At the ML model of the study of a defect (r2SCAN, against HSE06's band edges) level, interstitial Al in MgGeO3 [Cmcm] (remark: further charges may be stable) shows an energy of formation of the defect with the Fermi energy at the gap centre, in the growth limit that favours it of 3.59 eV.